Estimates, from a fitted model

# ML-estimated volume per atom [Å³]
Co4Be3Si3TeN12, 11.18
GeBrON, 21.4
NiP2S6, 20.6
Fe2NdCaO5, 12.19
Au2Na3Br11, 30.7
Pt2MoAl3, 14.66
MoH6Li2SeCl3O, 14.42
NbP3H18S6N6O6, 12.34
MnTiSi, 13.73
Ru2NiK2O6, 14.26
Al2.97Sb0.03V, 14.74
Ga0.06Hg2.94As2, 25.0
Ba2AgAs2O8, 17.17
K2SmSbMoO8, 15.82
Sr3B10Cl2O17 (C2/c), 11.88
MnP4H8O5, 11.89
ZnSb6Se8I4, 30.5
MnNaH2SiSO6, 11.03
CeO3 (Pm-3m), 13.79
Os4Bi24Ba11, 33.4
Ni2In4Nd, 20.0
Nb2H6PbSiS2O10, 12.35
Cs0.9Rb0.1F, 26.9
NaHo2SnPS8, 22.2